Output of a DFT surrogate for real and hypothetical materials:

compound  symmetry  theory  E_g (r2SCAN, no SOC) [eV]
SrCuBi  P63/mmc  ML-DFT (r2SCAN)  0.09
BiPbO2I  Cmcm  ML-DFT (r2SCAN)  2.51
Tl2NaK3Cl6  C2/m  ML-DFT (r2SCAN)  4.31
Sc6Zr2Na3K3Se16  P212121  ML-DFT (r2SCAN)  1.37
C9H12F2O5  P21  ML-DFT (r2SCAN)  5.47
Rb2La2SnS6  C2/m  ML-DFT (r2SCAN)  1.94
W3SnCs2O12  C2/c  ML-DFT (r2SCAN)  3.69
Nb3Sr4NaO12  Im-3m  ML-DFT (r2SCAN)  3.07